Estimated by a model fitted to DFT

NbP(001) [I41md] grown on VRh3(100) [Pm-3m] by ML-predicted r2SCAN+rVV10 -> ideal work of separation (W_sep) 4.7 J/m^2
Im-3 IrSb3(110) on Pn-3m Ag2O(110) by ML-predicted r2SCAN+rVV10 -> ideal work of separation (W_sep) 1.7 J/m^2
BaZnOS(010) [Cmcm] grown on BaMg2Sb2(0001) [P-3m1] by ML-predicted r2SCAN+rVV10 -> ideal work of separation (W_sep) 0.5 J/m^2
TiIr3(100) [Pm-3m] grown on ThSe(100) [Fm-3m] by ML-predicted r2SCAN+rVV10 -> ideal work of separation (W_sep) 3.3 J/m^2
Ca(111) on BaWO4(101) (scheelite structure) by ML-predicted r2SCAN+rVV10 (remark: this method failed a lab check: a work of adhesion's change between two substrates) -> separation work 0.8 J/m^2
Na(111) [Im-3m] grown on V3Ge(111) [Pm-3n] by ML-predicted r2SCAN+rVV10 -> ideal work of separation (W_sep) 1.2 J/m^2
Ni3N(10-11) [P6322] grown on CaMg2N2(0001) [P-3m1] by ML-predicted r2SCAN+rVV10 (remark: this method failed a lab check: work of separation) -> ideal work of separation (W_sep) 2.4 J/m^2
PrCd(100) [Pm-3m] grown on YSb(100) [Fm-3m] by ML-predicted r2SCAN+rVV10 -> ideal work of separation (W_sep) 1.4 J/m^2
Pt2Si(101) [I4/mmm] grown on BaAl2O4(10-10) [P6322] by ML-predicted r2SCAN+rVV10 (remark: this method failed a lab check: work of separation) -> ideal work of separation (W_sep) 1.2 J/m^2
Cr2AlC(0001) [P63/mmc] grown on NbSi2(0001) [P6222] by ML-predicted r2SCAN+rVV10 -> ideal work of separation (W_sep) 5.5 J/m^2
B6O(10-11) [R-3m] grown on Mg4Nb2O9(0001) [P-3c1] by ML-predicted r2SCAN+rVV10 -> ideal work of separation (W_sep) 2.3 J/m^2
R-3m CuInO2(01-12) on C2/m NiPS3(001) by ML-predicted r2SCAN+rVV10 -> ideal work of separation (W_sep) 0.5 J/m^2
ScGe(111) [Cmcm] grown on TiC(100) [Fm-3m] by ML-predicted r2SCAN+rVV10 -> ideal work of separation (W_sep) 1.8 J/m^2
YB2(10−11)/Sc(0001) interface by ML-predicted r2SCAN+rVV10 (remark: this method has passed no lab check, and failed one on pairs that react) -> separation work 2.7 J/m^2
P63/mmc Ru(10-11) on I41/a CaZnF4(101) by ML-predicted r2SCAN+rVV10 (remark: this method failed a lab check: work of separation) -> ideal work of separation (W_sep) 1.2 J/m^2
LuIr2(100) [Fd-3m] grown on Ra(100) [Im-3m] by ML-predicted r2SCAN+rVV10 -> ideal work of separation (W_sep) 2.5 J/m^2
Zr3AlN(010) [Cmcm] grown on TiO2(110) [P42/mnm] by ML-predicted r2SCAN+rVV10 (remark: this method failed a lab check: work of separation) -> ideal work of separation (W_sep) 3.7 J/m^2
Si2N2O(100) [Cmc21] grown on GeO2(10-10) [P3121] by ML-predicted r2SCAN+rVV10 -> ideal work of separation (W_sep) 4.5 J/m^2
ZnSe(110) [F-43m] grown on Ga2AsP(100) [P-4m2] [zincblende (110)] by ML-predicted r2SCAN+rVV10 -> ideal work of separation (W_sep) 1.5 J/m^2
Im-3m Nb(110) on Pnnm PtO2(010) by ML-predicted r2SCAN+rVV10 (remark: this method failed a lab check: work of separation) -> ideal work of separation (W_sep) 5.5 J/m^2
LuIr2(100) [Fd-3m] grown on SbI3(10-11) [R-3] by ML-predicted r2SCAN+rVV10 (remark: this method failed a lab check: work of separation) -> ideal work of separation (W_sep) 1.7 J/m^2
LuRh2(100) [Fd-3m] grown on Ag2BaSnSe4(001) [I222] by ML-predicted r2SCAN+rVV10 (remark: this method failed a lab check: work of separation) -> ideal work of separation (W_sep) 2.4 J/m^2
La(0001) [P63/mmc] grown on GaF3(0001) [R-3c] by ML-predicted r2SCAN+rVV10 (remark: this method failed a lab check: work of separation) -> ideal work of separation (W_sep) 3.3 J/m^2
SrS2(112) [I4/mcm] grown on ZnGa2O4(110) [Fd-3m] by ML-predicted r2SCAN+rVV10 -> ideal work of separation (W_sep) 1.2 J/m^2
YCu5(10-10) [P6/mmm] grown on ScSi(111) [Cmcm] by ML-predicted r2SCAN+rVV10 -> ideal work of separation (W_sep) 2.6 J/m^2
N-terminated tungsten carbide-type TaN(10−12)/Os(0001) interface by ML-predicted r2SCAN+rVV10 (remark: this method has passed no lab check, and failed one on pairs that react) -> separation work 3.1 J/m^2
Fd-3m ZrW2(100) on P6/mmm NbB2(11-20) by ML-predicted r2SCAN+rVV10 -> ideal work of separation (W_sep) 5.3 J/m^2
Fd-3m LaPt2(110) on Pm-3m LaZn(100) by ML-predicted r2SCAN+rVV10 -> ideal work of separation (W_sep) 2.9 J/m^2
LiCoO2(0001) [R-3m] grown on WS2(0001) [P63/mmc] by ML-predicted r2SCAN+rVV10 -> ideal work of separation (W_sep) 0.6 J/m^2
YSi2(001) [I41/amd] grown on Pt(111) [Fm-3m] by ML-predicted r2SCAN+rVV10 -> ideal work of separation (W_sep) 4.4 J/m^2
I4/mcm Ta2Ni(110) on F-43m CdS(100) by ML-predicted r2SCAN+rVV10 (remark: this method failed a lab check: work of separation) -> ideal work of separation (W_sep) 2.9 J/m^2
LuMg(100) [Pm-3m] grown on Ta2AlC(0001) [P63/mmc] by ML-predicted r2SCAN+rVV10 -> ideal work of separation (W_sep) 3.6 J/m^2